Rough figures, taken from calculations and perturbed at random

When a Zr_Hf-Sr_Hf pair in m-hafnium oxide is calculated with approximate HSE06 (remark: the host may rearrange around Sr_Hf–Zr_Hf(+2); the host may rearrange around Sr_Hf–Zr_Hf(+1)), the (2+/+) defect level above the top of the valence band is 0.15 eV.